Formula	Symmetry	Theory	Result
P6322 SrTa4O11(10-12) on P21/c TaON(100)	-	ML-r2SCAN+rVV10 with HSE06 band edges	conduction band lineup (SrTa4O11 measured from TaON) 0.94 eV
BaZn3O4	Amm2	ML-hybrid DFT (HSE06)	clamped-ion polarisability 13.0 Å³ per formula unit